A fitted model's guesses:

When the (021) surface of Bi2GeO5 (C2/m) (from the bulk band edges) is calculated with ML-DFT-HSE06, the ionization potential (IP) is 6.26 eV.
When a (130)-oriented V9SnB3Ir2 surface (C2, no. 5) is calculated with ML-DFT-r2SCAN, the specific surface energy is 2.79 J m⁻².